At the ML-r²SCAN level, amorphous silicon yttrium oxynitride (Si<sub>0.7</sub>Y<sub>0.3</sub>O<sub>1.511</sub>N<sub>0.226</sub>) (remark: a learned potential made the glass) shows a formation energy per atom of -2.90 eV/atom.
According to ML-r²SCAN, amorphous Si40Sr40Y20 oxynitride with 16% N (remark: a learned potential made the glass) has a formation energy per atom of -2.96 eV/atom.
According to ML-r2SCAN+D3, amorphous As12Si6S82 (remark: a learned potential made the glass) has a formation energy per atom of -0.09 eV/atom.
According to ML-r2SCAN+D3, amorphous Ga<sub>0.53</sub>Se<sub>0.38</sub>As<sub>0.09</sub> (remark: a learned potential made the glass) has a formation energy per atom of -0.50 eV/atom.
At the ML-r²SCAN level, amorphous Si<sub>0.46</sub>Ta<sub>0.29</sub>Sr<sub>0.25</sub>O<sub>1.9</sub> (remark: a learned potential made the glass) shows a formation energy per atom of -3.06 eV/atom.
According to ML-r²SCAN, amorphous germanium lanthanum strontium oxynitride (Ge<sub>0.7</sub>La<sub>0.27</sub>Sr<sub>0.03</sub>O<sub>1.055</sub>N<sub>0.52</sub>) (remark: a learned potential made the glass) has a formation energy per atom of -1.99 eV/atom.
According to ML-r²SCAN, amorphous Si<sub>0.55</sub>Al<sub>0.39</sub>Ti<sub>0.06</sub>O<sub>1.81</sub> (remark: a learned potential made the glass) has a formation energy per atom of -2.99 eV/atom.
At the ML-r²SCAN level, amorphous Si<sub>0.57</sub>Ta<sub>0.26</sub>Y<sub>0.17</sub>O<sub>2.04</sub> (remark: a learned potential made the glass) shows a formation energy per atom of -3.06 eV/atom.
According to ML-r²SCAN, amorphous germanium scandium tantalum titanium oxynitride (Ge<sub>0.84</sub>Sc<sub>0.1</sub>Ta<sub>0.05</sub>Ti<sub>0.01</sub>O<sub>1.05</sub>N<sub>0.617</sub>) (remark: a learned potential made the glass) has a formation energy per atom of -1.65 eV/atom.
At the ML-r²SCAN level, amorphous Ge<sub>0.38</sub>Y<sub>0.32</sub>Al<sub>0.3</sub>O<sub>1.69</sub> (remark: a learned potential made the glass) shows a formation energy per atom of -2.92 eV/atom.
At the ML-r2SCAN+D3 level, amorphous S<sub>0.71</sub>Ge<sub>0.19</sub>Sb<sub>0.1</sub> (remark: a learned potential made the glass) shows a formation energy per atom of -0.19 eV/atom.
At the ML-r²SCAN level, amorphous Si<sub>0.64</sub>La<sub>0.28</sub>Mg<sub>0.08</sub>O<sub>1.78</sub> (remark: a learned potential made the glass) shows a formation energy per atom of -3.16 eV/atom.